These calculated values have been blurred a little, so none is exact

1. CaF2 in Fm-3m, #225, interstitial cobalt diffusion, fluorite-type, q = +1, unpaired electrons: 2: approximate HSE06 Em (3D) 2.28 eV
2. WSe2 in P6_3/mmc, #194, interstitial cobalt diffusion, bulk 2H, q = 0, unpaired electrons: 1: approximate HSE06 (remark: At the lowest form or the saddle a carrier is only weakly bound, and spreads over much of the supercell) migration barrier in the (0 0 1) plane 0.75 eV